Estimated by a model fitted to DFT

We ran estimated r2SCAN+rVV10 on Nb2O5(110) (B-type pentoxide type) covered by Pt(111) (remark: this method failed a lab check: a work of adhesion's change between two substrates) and found that its interfacial cleavage energy is 1.11 J/m².
We ran estimated r2SCAN+rVV10 on Fm-3m Li2Se(110) deposited on P4/nmm LaOCl(001) and found that its work of separation (WoS) is 0.47 J/m².
We ran estimated r2SCAN+rVV10 on Ama2 Sr2SnS4(100) deposited on Pnna GeAsSe(001) and found that its work of separation (WoS) is 0.28 J/m².
When P63/mcm Ti5Si3(0001) deposited on P-31m InSiTe3(0001) is calculated with estimated r2SCAN+rVV10 (remark: this method failed a lab check: work of separation), the work of separation (WoS) is 2.3 J/m².